ML estimates for real and hypothetical materials (not calculations).

formula; method; interfacial energy [J/m2]
TaRh3/Si(001), with Te segregation; ML-r²SCAN; -0.23
WSi2 on BAs(001); ML-r²SCAN; 1.92
NbB2/InGaAs2(110); ML-r²SCAN; 1.32
V3B2/ZnO(000-1); ML-r²SCAN; -0.55